Approximate values from a learned model for materials that may not exist

Calculations on Mn2FeCrO6 in P21/c with ML-r2SCAN+U and HSE06 yield a band strength A of the most intense IR absorption of 1542 km/mol.